Estimates for ideal, clean interfaces

When P-6m2 WC(11-20) on P-6m2 ZrTe(10-10) is calculated with estimated r²SCAN+rVV10, the work of separation is 1.3 J/m².
We ran estimated r²SCAN+rVV10 on tetragonal strontium tungstate (001) with a rhombohedral calcium cyanamide (01-12) overlayer and found that its work of separation is 0.72 J/m².
We ran estimated r²SCAN+rVV10 on P-3m1 NiTe2(0001) on P63/mmc Ho(0001) and found that its work of separation is 2.5 J/m².
When tetragonal CdZnTe$_2$(112) [zincblende (110)] with a tetragonal tin(100) overlayer is calculated with estimated r²SCAN+rVV10 (remark: this method failed a lab check: work of separation), the work of separation is 0.48 J/m².
When orthorhombic YGe(111) with a fcc platinum(111) overlayer is calculated with estimated r²SCAN+rVV10, the work of separation is 3.67 J/m².
We ran estimated r²SCAN+rVV10 on Pm-3m CoGa(110) on P63/mmc Re(0001) and found that its work of separation is 4.22 J/m².
When Pm-3m Ni3Si(111) on P63/mmc Na3P(0001) is calculated with estimated r²SCAN+rVV10 (remark: this method failed a lab check: work of separation), the work of separation is 0.9 J/m².
When rhombohedral lithium cobalt oxide (0001) with a hexagonal BaAg$_5$(0001) overlayer is calculated with estimated r²SCAN+rVV10 (remark: this method failed a lab check: work of separation), the work of separation is 1.26 J/m².
When hexagonal magnesium telluride (10-10) with a rhombohedral bismuth telluride (0001) overlayer is calculated with estimated r²SCAN+rVV10, the work of separation is 0.34 J/m².
When Fm-3m Rh(110) on P3221 SiO2(10-10) is calculated with estimated r²SCAN+rVV10 (remark: this method failed a lab check: work of separation), the work of separation is 2.5 J/m².
When Fm-3m Al(100) on Fm-3m LaSb(100) is calculated with estimated r²SCAN+rVV10, the work of separation is 1.19 J/m².
We ran estimated r²SCAN+rVV10 on P4/nmm TaMoN(001) on Fm-3m RbCl(100) (remark: this method failed a lab check: work of separation) and found that its work of separation is 0.44 J/m².
When palmierite-type barium orthovanadate (0001) with a cubic barium magnesium tungstate (111) overlayer is calculated with estimated r²SCAN+rVV10, the work of separation is 1.66 J/m².
When a film of titanium aluminide (101) on rutile-structured iridium oxide (101) is calculated with estimated r²SCAN+rVV10 (remark: this method has passed no lab check, and failed one on pairs that react), the work of separation is 5.21 J/m².
We ran estimated r²SCAN+rVV10 on C40 tantalum digermanide (10-10) with a L12 trinickel silicide (100) overlayer and found that its work of separation is 4.09 J/m².
We ran estimated r²SCAN+rVV10 on I41/amd Mo2N(001) on P4/mbm V3B2(201) and found that its work of separation is 4.32 J/m².
We ran estimated r²SCAN+rVV10 on titanium disilicide (001) (Fddd) with a hexagonal niobium diselenide (0001) overlayer and found that its work of separation is 1.23 J/m².
We ran estimated r²SCAN+rVV10 on a film of zirconium(0001) on FeSi-structured cobalt monosilicide (001) (remark: this method has passed no lab check, and failed one on pairs that react) and found that its work of separation is 4.27 J/m².
When stannite Cu$_2$CdSnTe$_4$(101) with a cubic yttrium dihydride (111) overlayer is calculated with estimated r²SCAN+rVV10 (remark: this method failed a lab check: work of separation), the work of separation is 1.57 J/m².
When C15 NdMg$_2$(111) with a tetragonal titanium hydride (101) overlayer is calculated with estimated r²SCAN+rVV10, the work of separation is 1.8 J/m².
When hexagonal nickel antimonide (10-11) with a cubic ZrMo$_2$(100) overlayer is calculated with estimated r²SCAN+rVV10, the work of separation is 3.65 J/m².
We ran estimated r²SCAN+rVV10 on kesterite CZTS(100) with an orthorhombic YGe(001) overlayer (remark: this method failed a lab check: work of separation) and found that its work of separation is 1.54 J/m².
We ran estimated r²SCAN+rVV10 on tetragonal bismuth oxychloride (001) with an orthorhombic InSbS$_3$(001) overlayer and found that its work of separation is 0.18 J/m².
We ran estimated r²SCAN+rVV10 on tetragonal Cu$_2$HgSiTe$_4$(110) with a cubic holmium monotelluride (100) overlayer (remark: this method failed a lab check: work of separation) and found that its work of separation is 0.82 J/m².